Predictions of a model fitted to DFT for known or invented materials (not first-principles results):

compound, theory, remark, mass per unit volume [g cm⁻³]
amorphous Zn77In12Ge11 oxide, ML-r2SCAN+rVV10, a learned potential made the glass, 5.61
Hf0.45Zr0.26Na0.22Nb0.07O1.7 glass, ML-r2SCAN+rVV10, a learned potential made the glass, 6.85
Sb0.49Te0.45S0.06 glass, ML-r2SCAN+rVV10, a learned potential made the glass, 5.78
glassy Co0.78B0.16Si0.06, ML-r2SCAN, a learned potential made the glass, 8.21
amorphous Ga12Si8Te33Se47, ML-r2SCAN+rVV10, a learned potential made the glass, 4.71
amorphous Cu81Zr8Ta6Al5, ML-r2SCAN, a learned potential made the glass, 9.02
"indium zinc gallium oxide glass (Zn/(In+Zn+Ga) = 0.32, Ga/(In+Zn+Ga) = 0.18)", ML-r2SCAN+rVV10, a learned potential made the glass, 6.26
Si0.48Al0.33B0.19O1.74 glass, ML-r2SCAN+rVV10, a learned potential made the glass, 2.32
Se0.63S0.31Sb0.06 glass, ML-r2SCAN+rVV10, a learned potential made the glass, 3.70
germanium aluminum lithium oxynitride glass (Ge0.79Al0.14Li0.07O1.282N0.362), ML-r2SCAN+rVV10, a learned potential made the glass, 4.10
amorphous Ge35As35Ga6S24, ML-r2SCAN+rVV10, a learned potential made the glass, 4.43
glassy Fe0.56B0.36Zr0.08, ML-r2SCAN, a learned potential made the glass, 6.90
amorphous Fe46Ni36B18, ML-r2SCAN, a learned potential made the glass, 7.83
amorphous Ag45Al40Si15 oxide, ML-r2SCAN+rVV10, a learned potential made the glass, 4.72
Te0.36Se0.23Nb0.21Ge0.2 glass, ML-r2SCAN+rVV10, a learned potential made the glass, 5.32
amorphous Zr64P18Co18, ML-r2SCAN, a learned potential made the glass, 6.62
hafnium aluminum oxynitride glass (Hf0.62Al0.38O1.294N0.344), ML-r2SCAN+rVV10, a learned potential made the glass, 7.76
glassy Fe0.84Si0.07B0.05Ta0.04, ML-r2SCAN, a learned potential made the glass, 7.93
amorphous Co53Fe37B10, ML-r2SCAN, a learned potential made the glass, 8.14
boron hafnium aluminum oxynitride glass (B0.43Hf0.41Al0.16O0.817N0.592), ML-r2SCAN+rVV10, a learned potential made the glass, 6.14
Si0.79Al0.09Ti0.08Zr0.04Ox glass, ML-r2SCAN+rVV10, a learned potential made the glass, 2.42
glassy Co0.74B0.22Cr0.04, ML-r2SCAN, a learned potential made the glass, 8.24
amorphous Sn66Zr20In10Ga4 oxide, ML-r2SCAN+rVV10, a learned potential made the glass, 6.32
amorphous Si41Ag5Se54, ML-r2SCAN+rVV10, a learned potential made the glass, 3.61